crystal; theory; remark; result
Amm2 BaTiO3(010)/I-42d CuGaSe2(101) heterojunction; ML-r²SCAN+rVV10 with HSE06 band edges; -; valence-band edge of BaTiO3 above that of CuGaSe2 -2.72 eV
Fm-3m CaS(100)/R-3m Bi2Se3(0001) heterojunction; ML-r²SCAN+rVV10 with HSE06 band edges; -; valence-band edge of CaS above that of Bi2Se3 0.25 eV
Fm-3m PbSe(100)/R-3m NaHoS2(0001) heterojunction; ML-r²SCAN+rVV10 with HSE06 band edges; 4f levels left out; valence-band edge of PbSe above that of NaHoS2 0.56 eV
I4/mmm SnF4(001)/P6_3mc CdS(0001)A heterojunction; ML-r²SCAN+rVV10 with HSE06 band edges; -; valence-band edge of SnF4 above that of CdS -4.64 eV
F-43m BeTe(100)/P-3m1 SnS2(0001) heterojunction; ML-r²SCAN+rVV10 with HSE06 band edges; -; valence-band edge of BeTe above that of SnS2 1.97 eV
Fm-3m KBr(100) on Fm-3m AgCl(100); ML-r²SCAN+rVV10 with HSE06 band edges; -; valence-band edge of KBr above that of AgCl -1.27 eV
C2/m In2Ge2O7(110)/P-42_1m AgYTe2(001) heterojunction; ML-r²SCAN+rVV10 with HSE06 band edges; -; valence-band edge of In2Ge2O7 above that of AgYTe2 -3.56 eV
I4_1/a ZrGeO4(001)/I-42m Cu2ZnGeS4(001) heterojunction; ML-r²SCAN+rVV10 with HSE06 band edges; -; valence-band edge of ZrGeO4 above that of Cu2ZnGeS4 -3.90 eV
P-43m Cu3NbS4(100)/Fd-3m Ga(100) heterojunction; ML-r²SCAN+rVV10 with HSE06 band edges; -; valence-band edge of Cu3NbS4 above that of Ga -1.35 eV
I-43d Th3Sb4(110)/F-43m BN(110) heterojunction; ML-r²SCAN+rVV10 with HSE06 band edges; -; valence-band edge of Th3Sb4 above that of BN 2.77 eV
F-43m CdTe(110)/P2_1 Te2O5(001) heterojunction; ML-r²SCAN+rVV10 with HSE06 band edges; -; valence-band edge of CdTe above that of Te2O5 2.65 eV
Cmce Ba2PdF6(100)/Fd-3m Si(111) heterojunction; ML-r²SCAN+rVV10 with HSE06 band edges; -; valence-band edge of Ba2PdF6 above that of Si -2.39 eV
Fm-3m KCl(110)/R-3c Al2O3(0001) heterojunction; ML-r²SCAN+rVV10 with HSE06 band edges; -; valence-band edge of KCl above that of Al2O3 -0.01 eV
R-3m MgAl2Se4(0001)/R-3c Al2O3(0001) heterojunction; ML-r²SCAN+rVV10 with HSE06 band edges; -; valence-band edge of MgAl2Se4 above that of Al2O3 1.62 eV
P4/nmm LaOCl(001)/I-42m Cu2CdGeSe4(001) heterojunction; ML-r²SCAN+rVV10 with HSE06 band edges; -; valence-band edge of LaOCl above that of Cu2CdGeSe4 -2.84 eV
Pm-3m Ca3PN(110) on P-4m2 InGaAs2(112) [zincblende (110)]; ML-r²SCAN+rVV10 with HSE06 band edges; -; valence-band edge of Ca3PN above that of InGaAs2 0.37 eV
P3_121 Te(10-10)/P6_3mc CdSe(10-10) heterojunction; ML-r²SCAN+rVV10 with HSE06 band edges; -; valence-band edge of Te above that of CdSe 1.03 eV
Fm-3m NaF(100)/R-3 Y6WO12(01-12) heterojunction, fit 2; ML-r²SCAN+rVV10 with HSE06 band edges; -; valence-band edge of NaF above that of Y6WO12 -2.93 eV
P-3m1 SnS2(0001)/P3_221 SiO2(10-11) heterojunction, fit 2; ML-r²SCAN+rVV10 with HSE06 band edges; -; valence-band edge of SnS2 above that of SiO2 2.56 eV
R-3c TeO3(01-12) on Cmcm Gd3NbO7(010); ML-r²SCAN+rVV10 with HSE06 band edges; 4f levels left out; valence-band edge of TeO3 above that of Gd3NbO7 -1.96 eV
Pm-3m BaSnO3(100)/F-43m BP(110) heterojunction; ML-r²SCAN+rVV10 with HSE06 band edges; -; valence-band edge of BaSnO3 above that of BP -2.06 eV
P4/nmm LaCuOSe(100) on Fm-3m MgO(100); ML-r²SCAN+rVV10 with HSE06 band edges; -; valence-band edge of LaCuOSe above that of MgO 2.22 eV
Pnma Sb2S3(101)/I-42d CuGaS2(110) heterojunction; ML-r²SCAN+rVV10 with HSE06 band edges; -; valence-band edge of Sb2S3 above that of CuGaS2 -0.70 eV
I-42m Cu2HgSiTe4(001)/I-42d CuInSe2(101) heterojunction; ML-r²SCAN+rVV10 with HSE06 band edges; -; valence-band edge of Cu2HgSiTe4 above that of CuInSe2 0.51 eV
Fm-3m SrO(100)/Fd-3m Si(111) heterojunction; ML-r²SCAN+rVV10 with HSE06 band edges; -; valence-band edge of SrO above that of Si -3.03 eV
Fm-3m MgS(100)/Pmc2_1 ScAlN2(010) [wurtzite (10-10)] heterojunction; ML-r²SCAN+rVV10 with HSE06 band edges; -; valence-band edge of MgS above that of ScAlN2 -0.27 eV
Fddd Sc2Se3(001)/P4_2/mnm GeO2(110) heterojunction, fit 2; ML-r²SCAN+rVV10 with HSE06 band edges; -; valence-band edge of Sc2Se3 above that of GeO2 3.15 eV
Cmc2_1 Rb2Se3(010)/Pm-3m BaSnO3(100) heterojunction; ML-r²SCAN+rVV10 with HSE06 band edges; -; valence-band edge of Rb2Se3 above that of BaSnO3 1.46 eV
Fm-3m SrF2(111)/P2_13 RuSi(100) heterojunction, fit 2; ML-r²SCAN+rVV10 with HSE06 band edges; -; valence-band edge of SrF2 above that of RuSi -5.51 eV
Pna2_1 ZnCl2(110)/I4_1/amd HfSiO4(100) heterojunction; ML-r²SCAN+rVV10 with HSE06 band edges; -; valence-band edge of ZnCl2 above that of HfSiO4 0.87 eV
P4_2/mnm SnO2(100)/R-3c RhF3(01-12) heterojunction; ML-r²SCAN+rVV10 with HSE06 band edges; -; valence-band edge of SnO2 above that of RhF3 -0.95 eV
Fm-3m CeO2(111)/P4mm BaTiO3(210) heterojunction; ML-r²SCAN+rVV10 with HSE06 band edges; -; valence-band edge of CeO2 above that of BaTiO3 -0.66 eV